PoTeO₄ [C2/c] was studied in ML-r²SCAN, where its effective hole mass for density of states calculations equals 3.08 mₑ.
LiAg₅Br₂Cl₄ [Amm2] was studied in ML-r²SCAN+rVV10, where its energy separation ΔE to the next valence band equals 0.053 eV.
Tl(BrO₃)₃ [R3̄] was studied in ML-r²SCAN+rVV10, where its electron effective mass in the ab plane equals 1.11 mₑ.
Within ML-HSE06 with spin–orbit coupling, HgₓCd₁₋ₓTe (x = 0.6875)/Hg₀.₆₈₇₅Cd₀.₃₁₂₅S₀.₀₆₂₅Te₀.₉₃₇₅ on a (110) CdTe substrate is found to have a predicted bandgap of Hg₀.₆₈₇₅Cd₀.₃₁₂₅S₀.₀₆₂₅Te₀.₉₃₇₅ of 0.121 eV.